Every entry in this file is a machine-learned estimate of what the listed functional would return, not a calculated or measured result. Some random noise has been added.

The entry for tetragonal SrTiO3 containing the Be_Ti substitutional defect and Ti at an interstitial site as nearest neighbours records the ML-predicted HSE06 binding energy (drop in energy from two distant neutral defects to one neutral pair) as 7.7 eV.
System: a vacant Zn site and Fe on the Zn sublattice on neighbouring sites in zinc-blende ZnS; functional: ML-predicted HSE06; pair binding strength (energy by which the neutral pair lies below its separate neutral constituents): 3.4 eV.
The binding energy (separated minus paired, all defects neutral) obtained with ML-predicted HSE06 for an interstitial O atom adjacent to the O vacancy in ZnO is about 5.2 eV.
The short answer is that the ML-predicted HSE06 pair binding energy for zinc-blende ZnTe containing a single Si atom replacing Te and Pd substituting for Zn as nearest neighbours (remark: all defects neutral) is 1.9 eV.
The value we adopt for the ML-predicted HSE06 defect binding energy (pair and separate parts all uncharged, positive means bound) of ZrSiO4 with the Al-on-Si substitution sitting right next to the N_i defect is 1.6 eV.
This section concerns SiO2 (P3221) with the Li_i defect sitting right next to the Al interstitial, whose binding energy (energy released when two neutral defects form a neutral pair) in ML-predicted HSE06 is 0.3 eV.
The short answer is that the ML-predicted HSE06 pair binding energy (energy of the isolated neutral defects minus that of the neutral pair) for the nearest-neighbour pair of S at a site normally held by Sb and Be occupying one Ga site in zinc-blende GaSb is about 1.2 eV.
For a system consisting of the 1NN complex of As on the Mg sublattice with a vacant Mg site in rock-salt MgO (remark: all defects neutral), the ML-predicted HSE06 binding energy is 5.1 eV.
Modelling ZrO2 (P21/c) containing Se on the O sublattice and the N_O substitutional defect as nearest neighbours with ML-predicted HSE06, one finds that the pair binding strength (energy by which the neutral pair lies below its separate neutral constituents) is 0.09 eV.
For P at a site normally held by O and the B interstitial in adjacent positions in the HfZrO4 (Pc) lattice, ML-predicted HSE06 gives the binding energy (energy released when two neutral defects form a neutral pair) as 3.6 eV.
Within the ML-predicted HSE06 approximation, the neutral complex binding energy for a single W interstitial and substitutional As on the O site on neighbouring sites in BeO takes the value about 7.0 eV.
We report the ML-predicted HSE06 neutral-state binding energy for an extra Nb atom between lattice sites directly beside a single Pd interstitial in wurtzite ZnO as 1.86 eV.
Estimated neutral-pair binding energy for the first-neighbour pair formed by vanadium at an interstitial site and a single P atom replacing O in SnO (ML-predicted HSE06): 1.7 eV.
